Predictions of a model fitted to DFT

Crystal; Symmetry; System; Theory; Remark; Result
monolayer PdSe2 on Sn(100); -; -; ML-r2SCAN+rVV10 with HSE06 band edges; this method failed a lab check; electron barrier 0.69 eV
barium molybdenum nitride (Ba3MoN4); Pnma; -; ML-r²SCAN; -; bulk modulus 60 GPa
Re(0001) on SrO(001) (rock salt structure); -; -; ML-r2SCAN+rVV10; this method failed a lab check; work of separation 1.00 J/m²
Al; Fm-3m; dilute Sb solute; ML-r²SCAN; -; heat of solution from its element 1.37 eV
bismuth scandium oxide (Bi2Sc4O9); P1; -; ML-r²SCAN; without LO-TO splitting; top optical phonon 693 cm-1
amorphous ScAlMgOxNy (Sc:Al:Mg = 76:18:6, O:N = 50:50); -; -; ML-r2SCAN+rVV10; a learned potential made the glass; density 3.65 g/cm³
magnesium plutonium hafnium nitride (Mg3PuHf2N6); C2/m; -; ML-r²SCAN; -; mean electron mass 2.43 m_e
amorphous ZrYOxNy (Zr:Y = 51:49, O:N = 62:38); -; -; ML-r2SCAN+rVV10; a learned potential made the glass; density 5.29 g/cm³
amorphous Nb76Ba24 oxide; -; -; ML-r2SCAN+rVV10; a learned potential made the glass; density 4.66 g/cm³
Ti3Fe intermetallic; Pm-3n; (Fe_Ti + Ti_Fe) defect complex, charge: 0; ML-r²SCAN; -; energy to exchange two nearby atoms 0.72 eV
GaTi2VO8; P6322; O vacancy; ML-DD-RSH-CAM; further charges may be stable; transition level above valence band (+1/0) 3.77 eV
MgBe3Te4; P-4m2; temperature: 300; ML-r2SCAN+rVV10; -; mean lattice thermal conductivity with one isotope of each element at 300 K by the Boltzmann equation in r2SCAN 24.6 W/(m K)